amorphous Al79Bi11Sr10 oxynitride with 47% N by ML-DFT (r2SCAN) (remark: a learned potential made the glass) -> static dielectric constant 11.7
trigonal SnSb4Te7 in P-3m1 by ML-hybrid DFT (HSE06) -> estimated band gap 0.32 eV